Estimates from a network trained on simulations for known or invented materials

amorphous 63.2B2O3·25.5La2O3·11.3SiO2 / ML-r2SCAN with HSE06's shift (remark: a learned potential made the glass; this method failed a lab check) / predicted E_g (Tauc) 6.6 eV
monoclinic Sr2Pb3O8(10-1) [C2/m, no. 12] / ML-DFT (r2SCAN) / ionisation energy 6.3 eV
rhombohedral YHIF [R-3m, no. 166] / ML-r2SCAN+rVV10 / hole eff. mass 1.1 m₀
C12H18MoS6 [P-1], (1-10) surface / ML-r2SCAN+rVV10 / ionisation energy 4.5 eV
Os3Hf electrode on zirconia / ML-DFT (r2SCAN) (remark: a learned potential made the glass) / unrelaxed work of adhesion 3.5 J m⁻²
trigonal Cd2ZnCl6 [P-31m, no. 162] / ML-DFT (r2SCAN) / formation energy per atom -1.4 eV atom⁻¹
cubic SrCl2(110) [Pa-3, no. 205] / ML-DFT (r2SCAN) / ionisation energy 7.0 eV
trigonal ScGaTeO6 [P321, no. 150], Sc-on-Ga antisite / ML-r2SCAN+rVV10 with HSE06 band edges (remark: further charges may be stable) / donor level (0/+) above E_v 0.7 eV